Estimated by a model fitted to DFT

Ni3Sn4(100) [C2/m]/Co2FeAl(111) [Fm-3m] stack; ML-estimated r2SCAN+rVV10; work of separation W_sep: 3.6 J/m^2
titanium diboride (10-11) [P6/mmm]/PmPo(100) [Fm-3m] stack; ML-estimated r2SCAN+rVV10; work of separation W_sep: 1.7 J/m^2
zinc(0001) coating on strontium hafnate (001); ML-estimated r2SCAN+rVV10 (remark: this method failed a lab check: a work of adhesion's change between two substrates); work of separation W_sep: 0.8 J/m^2
Fm-3m Th(111) on R-3m AgScO2(11-20); ML-estimated r2SCAN+rVV10 (remark: this method failed a lab check: work of separation); work of separation W_sep: 3.1 J/m^2
I4/mmm Bi2O2Te(103) on Fm-3m NaBr(110); ML-estimated r2SCAN+rVV10; work of separation W_sep: 0.4 J/m^2
P6/mmm NbB2(10-11) on P63/mmc Ti2AlC(0001); ML-estimated r2SCAN+rVV10; work of separation W_sep: 4.5 J/m^2
Pm-3m MgPd(110) on F-43m InSb(100); ML-estimated r2SCAN+rVV10 (remark: this method failed a lab check: work of separation); work of separation W_sep: 1.4 J/m^2
SrN2O6(110) [Pa-3]/zinc telluride (110) [F-43m] stack; ML-estimated r2SCAN+rVV10; work of separation W_sep: 0.3 J/m^2
Nb3B4(001) [Immm]/lanthanum oxide (0001) [P-3m1] stack; ML-estimated r2SCAN+rVV10 (remark: this method failed a lab check: work of separation); work of separation W_sep: 2.2 J/m^2
barium titanate (110) [P4mm]/Ca3AsN(100) [Pnma] stack; ML-estimated r2SCAN+rVV10; work of separation W_sep: 1 J/m^2
barium sulfide (100) [Fm-3m]/beryllium oxide (10-10) [P63mc] stack; ML-estimated r2SCAN+rVV10; work of separation W_sep: 1 J/m^2
P63/mmc MnAs(10-10) on Ibam SiS2(100); ML-estimated r2SCAN+rVV10 (remark: this method failed a lab check: work of separation); work of separation W_sep: 0.2 J/m^2
platinum ditelluride (0001) [P-3m1]/Ni3Sn4(20-1) [C2/m] stack; ML-estimated r2SCAN+rVV10; work of separation W_sep: 1 J/m^2
6H silicon carbide (0001)B/manganese phosphorus trisulfide (001) [C2/m] stack; ML-estimated r2SCAN+rVV10; work of separation W_sep: 0.8 J/m^2
Y2BiO2(101) [I4/mmm]/Mn5Ge3(10-10) [P63/mcm] stack; ML-estimated r2SCAN+rVV10; work of separation W_sep: 1.2 J/m^2
nickel(111) [Fm-3m]/CaO2H2(0001) [P-3m1] stack; ML-estimated r2SCAN+rVV10 (remark: this method failed a lab check: work of separation); work of separation W_sep: 0.4 J/m^2
Bi4Se3(0001) [R-3m]/rhodium(110) [Fm-3m] stack; ML-estimated r2SCAN+rVV10; work of separation W_sep: 2.2 J/m^2
K(110) on S-ended Ti2SC(0001) (211 MAX structure); ML-estimated r2SCAN+rVV10 (remark: this method has passed no lab check, and failed one on pairs that react); work of separation W_sep: 1.5 J/m^2
P63/mmc Ti3Al(0001) on P-4m2 InGaAs2(100) [zincblende (110)]; ML-estimated r2SCAN+rVV10 (remark: this method failed a lab check: work of separation); work of separation W_sep: 2.5 J/m^2
molybdenum dioxide (10-1) [P21/c]/LuPd(110) [Pm-3m] stack; ML-estimated r2SCAN+rVV10; work of separation W_sep: 2.8 J/m^2
I4/mcm Ta2Ni(211) on Pnnm CaCl2(110); ML-estimated r2SCAN+rVV10 (remark: this method failed a lab check: work of separation); work of separation W_sep: 0.8 J/m^2
I4/mcm Hf2Ge(101) on P-3m1 Ni2In3(01-11); ML-estimated r2SCAN+rVV10; work of separation W_sep: 2.5 J/m^2
In(101) on TiSi2(001) (C54 structure); ML-estimated r2SCAN+rVV10 (remark: this method has passed no lab check, and failed one on pairs that react); work of separation W_sep: 1.7 J/m^2
nickel monoaluminide (110) [Pm-3m]/YPd3(110) [Pm-3m] stack; ML-estimated r2SCAN+rVV10; work of separation W_sep: 3.6 J/m^2